Estimated by a model fitted to DFT

tetragonal Ta2Si (101) covered by tetragonal CuAl2 (101) by ML-predicted r2SCAN+rVV10 → work of separation per unit area 3.94 J/m^2
Pm-3m ScPd3(111) on P-3m1 La2O2S(0001) by ML-predicted r2SCAN+rVV10 (remark: this method failed a lab check: work of separation) → work of separation per unit area 1.34 J/m^2
hexagonal WS2 (0001) covered by rhombohedral Y2C (0001) by ML-predicted r2SCAN+rVV10 (remark: this method failed a lab check: work of separation) → work of separation per unit area 1.63 J/m^2
face-centered cubic Pd (110) covered by orthorhombic YGe3 (010) by ML-predicted r2SCAN+rVV10 → work of separation per unit area 4.59 J/m^2
orthorhombic Sr3GeO (100) covered by cubic Rb2SnCl6 (110) by ML-predicted r2SCAN+rVV10 → work of separation per unit area 1.4 J/m^2
orthorhombic BiTaO4 (010) covered by monoclinic Pd5B2 (100) by ML-predicted r2SCAN+rVV10 (remark: this method failed a lab check: work of separation) → work of separation per unit area 1.37 J/m^2
Cmcm NiB(111) on Fm-3m PaAs(100) by ML-predicted r2SCAN+rVV10 → work of separation per unit area 2.25 J/m^2
C15 PrPt2 (111) covered by cubic CoAl (110) by ML-predicted r2SCAN+rVV10 → work of separation per unit area 3.11 J/m^2
cubic MgS (100) covered by cubic YIr2 (110) by ML-predicted r2SCAN+rVV10 (remark: this method failed a lab check: work of separation) → work of separation per unit area 1.73 J/m^2
zircon-type HfSiO4 (100) covered by hexagonal ScAl3C3 (0001) by ML-predicted r2SCAN+rVV10 → work of separation per unit area 1.86 J/m^2
rhombohedral Sb (01-15) covered by face-centered cubic Pd (110) by ML-predicted r2SCAN+rVV10 → work of separation per unit area 3.19 J/m^2
orthorhombic NbB (010) covered by orthorhombic Cu2SnTe3 (101) by ML-predicted r2SCAN+rVV10 → work of separation per unit area 2.88 J/m^2